Estimated by a model fitted to DFT

At the ML-predicted r2SCAN+rVV10 level, a film of β-Co(100) on tetragonal CoSn2(100) shows a work of separation of 2.18 J/m².
At the ML-predicted r2SCAN+rVV10 level, Pm-3m NdHg(110) on Cmcm ZrSi2(010) shows a work of separation of 2.61 J/m².
At the ML-predicted r2SCAN+rVV10 level, a film of hexagonal YSi2(10-11) on orthorhombic WP2(111) shows a work of separation of 2.11 J/m².
According to ML-predicted r2SCAN+rVV10, a film of cubic CoSi(100) on cubic CaS(100) (remark: this method failed a lab check: work of separation) has a work of separation of 0.84 J/m².
At the ML-predicted r2SCAN+rVV10 level, a film of hexagonal SrAg5(11-21) on trigonal BaMg2Sb2(0001) (remark: this method failed a lab check: work of separation) shows a work of separation of 1.08 J/m².
According to ML-predicted r2SCAN+rVV10, a film of orthorhombic Cr3C2(001) on cubic HoTe(100) has a work of separation of 2.27 J/m².
At the ML-predicted r2SCAN+rVV10 level, anti-CdI2-structured Ta2C(01−11) with a Ga(010) overlayer (remark: this method has passed no lab check, and failed one on pairs that react) shows a work of separation of 2.7 J/m².
According to ML-predicted r2SCAN+rVV10, a film of bct In(101) on orthorhombic CaZrO3(001) (remark: this method failed a lab check: work of separation) has a work of separation of 0.62 J/m².
At the ML-predicted r2SCAN+rVV10 level, P63/mmc BaAgP(10-10) on P42/mnm MgF2(110) shows a work of separation of 0.34 J/m².
At the ML-predicted r2SCAN+rVV10 level, a film of cubic PtAl(110) on tetragonal Ca4Sb2O(001) (remark: this method failed a lab check: work of separation) shows a work of separation of 1.6 J/m².
At the ML-predicted r2SCAN+rVV10 level, a film of TiAl3-type NbGa3(101) on orthorhombic BaCl2(001) (remark: this method failed a lab check: work of separation) shows a work of separation of 0.54 J/m².
At the ML-predicted r2SCAN+rVV10 level, a film of NaCl-type ThP(100) on tetragonal AgAlSe2(101) (remark: this method failed a lab check: work of separation) shows a work of separation of 1.01 J/m².
According to ML-predicted r2SCAN+rVV10, a film of bcc Cr(111) on L12 VRh3(110) has a work of separation of 5.11 J/m².
At the ML-predicted r2SCAN+rVV10 level, a film of orthorhombic YGe3(010) on monoclinic Ni3Sn4(001) shows a work of separation of 2.16 J/m².
At the ML-predicted r2SCAN+rVV10 level, a film of trigonal IrGe4(10-11) on hexagonal MnSb(10-10) shows a work of separation of 1.42 J/m².
At the ML-predicted r2SCAN+rVV10 level, a film of tetragonal Cu2S(101) on zinc-blende AgI(110) shows a work of separation of 0.32 J/m².